- intermetallic Ca₂NbSn₂Pd₂ [No. 62]: ML-r2SCAN meta-GGA ratio of bulk to shear moduli (K/G) 2.3